Predictions of a model fitted to DFT for materials that may not exist (not simulated directly)

[ML-DFT-r2SCAN] a-SiO2/a-HfO2 interface with Pa–Ac oxide interlayer (cation ratio 75:25) (remark: a learned potential made the glass; this method failed a lab check; the HfO2 is largely crystalline): threshold voltage shift = -0.262 V
[ML-DFT-r2SCAN] a-SiO2/a-HfO2 interface with Gd–Ag oxide interlayer (cation ratio 75:25) (remark: a learned potential made the glass; this method failed a lab check; the HfO2 is largely crystalline): threshold voltage shift = -0.717 V
[ML-DFT-r2SCAN] amorphous SiO2/HfO2 stack with an oxide layer whose cations are 50% aluminum and 50% vanadium at a combined areal density of 10.9×10¹⁴ cm⁻² (remark: a learned potential made the glass; this method failed a lab check; the HfO2 is largely crystalline): threshold voltage shift = 0.029 V
[ML-DFT-r2SCAN] a-SiO2/a-HfO2 interface with Ge–Nb oxide interlayer (cation ratio 50:50) (remark: a learned potential made the glass; this method failed a lab check; the HfO2 is largely crystalline): threshold voltage shift = -0.155 V
[ML-DFT-r2SCAN] a-SiO2/a-HfO2 interface with Eu–Sr oxide interlayer (cation ratio 75:25) (remark: a learned potential made the glass; this method failed a lab check; the HfO2 is largely crystalline): threshold voltage shift = -0.622 V
[ML-DFT-r2SCAN] amorphous SiO2/HfO2 interface modified by a layer of tungsten oxide (remark: a learned potential made the glass; this method failed a lab check; the HfO2 is largely crystalline): threshold voltage shift = -0.222 V
[ML-DFT-r2SCAN] a-SiO2/a-HfO2 interface with Te–Ta oxide interlayer (cation ratio 75:25) (remark: a learned potential made the glass; this method failed a lab check; the HfO2 is largely crystalline): threshold voltage shift = -0.823 V
[ML-DFT-r2SCAN] a-SiO2/a-HfO2 interface with Ta–Sc oxide interlayer (cation ratio 50:50) (remark: a learned potential made the glass; this method failed a lab check; the HfO2 is largely crystalline): threshold voltage shift = -0.095 V
[ML-DFT-r2SCAN] amorphous SiO2/HfO2 with an oxide layer of 50% Al and 50% Mo (remark: a learned potential made the glass; this method failed a lab check; the HfO2 is largely crystalline): threshold voltage shift = 0.028 V
[ML-DFT-r2SCAN] amorphous SiO2/HfO2 stack with an oxide layer whose cations are 50% titanium and 50% niobium at a combined areal density of 10.9×10¹⁴ cm⁻² (remark: a learned potential made the glass; this method failed a lab check; the HfO2 is largely crystalline): threshold voltage shift = -0.162 V
[ML-DFT-r2SCAN] amorphous SiO2/HfO2 gate stack with 3.6×10¹⁴ cations/cm² in its CsO_x dipole layer (remark: a learned potential made the glass; this method failed a lab check; the HfO2 is largely crystalline): threshold voltage shift = -2.185 V
[ML-DFT-r2SCAN] a-SiO2/a-HfO2 interface with Mo–Sn oxide interlayer (cation ratio 75:25) (remark: a learned potential made the glass; this method failed a lab check; the HfO2 is largely crystalline): threshold voltage shift = -0.230 V
[ML-DFT-r2SCAN] amorphous SiO2/HfO2 with an oxide layer of Sc, at 3.6×10¹⁴ cations/cm² (remark: a learned potential made the glass; this method failed a lab check; the HfO2 is largely crystalline): threshold voltage shift = -0.118 V
[ML-DFT-r2SCAN] amorphous SiO2/HfO2 interface modified by a layer of uranium oxide (remark: a learned potential made the glass; this method failed a lab check; the HfO2 is largely crystalline): threshold voltage shift = -0.257 V
[ML-DFT-r2SCAN] a-SiO2/a-HfO2 interface with Cs–Sc oxide interlayer (cation ratio 50:50) (remark: a learned potential made the glass; this method failed a lab check; the HfO2 is largely crystalline): threshold voltage shift = -1.089 V
[ML-DFT-r2SCAN] amorphous SiO2/HfO2 gate stack with 10.9×10¹⁴ cations/cm² in its PO_x dipole layer (remark: a learned potential made the glass; this method failed a lab check; the HfO2 is largely crystalline): threshold voltage shift = -0.478 V
[ML-DFT-r2SCAN] a-SiO2/a-HfO2 interface with P–Ce oxide interlayer (cation ratio 75:25) (remark: a learned potential made the glass; this method failed a lab check; the HfO2 is largely crystalline): threshold voltage shift = -0.635 V
[ML-DFT-r2SCAN] a-SiO2/a-HfO2 interface with Nb–Sr oxide interlayer (cation ratio 50:50) (remark: a learned potential made the glass; this method failed a lab check; the HfO2 is largely crystalline): threshold voltage shift = -0.678 V
[ML-DFT-r2SCAN] a-SiO2/a-HfO2 interface with Li–Ti oxide interlayer (cation ratio 75:25) (remark: a learned potential made the glass; this method failed a lab check; the HfO2 is largely crystalline): threshold voltage shift = -0.780 V
[ML-DFT-r2SCAN] a-SiO2/a-HfO2 interface with Be–Ge oxide interlayer (cation ratio 75:25) (remark: a learned potential made the glass; this method failed a lab check; the HfO2 is largely crystalline): threshold voltage shift = 0.133 V
[ML-DFT-r2SCAN] a-SiO2/a-HfO2 interface with Ti–Y oxide interlayer (cation ratio 50:50) (remark: a learned potential made the glass; this method failed a lab check; the HfO2 is largely crystalline): threshold voltage shift = -0.182 V
[ML-DFT-r2SCAN] a-SiO2/a-HfO2 interface with Sr–Nb oxide interlayer (cation ratio 75:25) (remark: a learned potential made the glass; this method failed a lab check; the HfO2 is largely crystalline): threshold voltage shift = -0.963 V
[ML-DFT-r2SCAN] a-SiO2/a-HfO2 interface with Ho–Dy oxide interlayer (cation ratio 75:25) (remark: a learned potential made the glass; this method failed a lab check; the HfO2 is largely crystalline): threshold voltage shift = -0.352 V
[ML-DFT-r2SCAN] a-SiO2/a-HfO2 interface with Ti–Ca oxide interlayer (cation ratio 75:25) (remark: a learned potential made the glass; this method failed a lab check; the HfO2 is largely crystalline): threshold voltage shift = -0.266 V